# Values estimated by a neural network for materials that may not exist

When the (10-12) face of SrBeSi2N4 (P-62c, hexagonal) is calculated with ML-r2SCAN meta-GGA, the surface formation energy is 1.91 J/m2.
We ran ML-r2SCAN+D4 on the (10-17) face of Li2HfF6 (R-3, rhombohedral) and found that its surface formation energy is 0.39 J/m2.
When the (001) face of HfNb7Si8O32 (I-42m, tetragonal) is calculated with ML-r2SCAN meta-GGA, the surface formation energy is 1.13 J/m2.
We ran ML-r2SCAN meta-GGA on the (001) surface of PrNiO3 (Pnma) and found that its surface formation energy is 1.51 J/m2.
We ran ML-r2SCAN+rVV10 on the (010) face of Pb4MnSn11Sc16 (Cm, monoclinic) and found that its surface formation energy is 1.26 J/m2.
When the (-111) face of Cs4FeGa3S8 (P1, triclinic) is calculated with ML-r2SCAN meta-GGA, the surface formation energy is 0.22 J/m2.
When the (310) face of Fe8Ti (I4/mmm, tetragonal) is calculated with ML-r2SCAN meta-GGA, the surface formation energy is 2.48 J/m2.
When the (221) face of CoCu3 (Pm-3m, cubic) is calculated with ML-r2SCAN meta-GGA, the surface formation energy is 1.86 J/m2.
When the (0001) face of Ca2AgAtO6 (R3, rhombohedral) is calculated with ML-r2SCAN meta-GGA, the surface formation energy is 0.61 J/m2.
We ran ML-r2SCAN+rVV10 on the (100) surface of KNaMg2H2F4 (Cmmm) and found that its surface formation energy is 0.67 J/m2.
We ran ML-r2SCAN+rVV10 on the (101) face of BiIr2In2 (P4/nmm, tetragonal) and found that its surface formation energy is 1.04 J/m2.
When the (011) surface of LuRh2Tl (F222) is calculated with ML-r2SCAN meta-GGA, the surface formation energy is 1.35 J/m2.
When the (110) surface of Nb2CuIn (P4/mmm) is calculated with ML-r2SCAN meta-GGA, the surface formation energy is 1.76 J/m2.
When the (104) surface of Ra2Nb5O9 (P4/mmm) is calculated with ML-r2SCAN meta-GGA, the surface formation energy is 1.40 J/m2.
We ran ML-r2SCAN+rVV10 on the (001) face of La5AsS4 (C2/m, monoclinic) and found that its surface formation energy is 1.27 J/m2.
We ran ML-r2SCAN+rVV10 on the (011) surface of NaIn4P3TeS (Imm2) and found that its surface formation energy is 0.68 J/m2.